All results below come from a machine-learned surrogate that estimates what the named method would give; none is a calculation or measurement. Some random noise has been added.

For a complex of Mg incorporated on the Hf sublattice and an interstitial N atom in zircon-type HfSiO$_4$, we find the ML-hybrid DFT (HSE06) binding energy of the complex (energy released on pairing) for neutral pair from neutral constituents to be 2.1 eV.
Density functional theory with ML-hybrid DFT (HSE06) puts the pair binding energy for neutral pair from neutral constituents (energy released on pairing) for F on O's site next to Sn on Al's site in α-Al2O3 (R-3c) at 0.50 eV.
System: the Cu-Pt pair (Cu$_\text{Si}$–Pt$_\text{N}$) in orthorhombic Si$_2$N$_2$O (Cmc2$_1$); functional: ML-hybrid DFT (HSE06); E$_{bind}$ (neutral pair from neutral constituents, isolated defects minus complex): 3.1 eV.
For a system consisting of the In-vacancy pair (In(B)–V(N)) in c-boron nitride, the ML-hybrid DFT (HSE06) binding energy (positive if they attract) (between neutral defects) is about 5.2 eV.
